Surrogate-model predictions.

Calculations on the (111) surface of CsTeTaO4 (F-43m) with ML-DFT (r2SCAN) yield an E_surf of 0.4 J/m2.
With ML-DFT-PBEsol, we obtain for the (001) surface of LuAlO3 perovskite an E_surf of 1.9 J/m2.
Calculations on the (10-14) surface of Ti2Zn2N (R-3m) with ML-DFT (r2SCAN) yield an E_surf of 1.6 J/m2.
Calculations on the (010) surface of K8Sb2Se (Immm) with ML-r2SCAN+rVV10 yield an E_surf of 0.3 J/m2.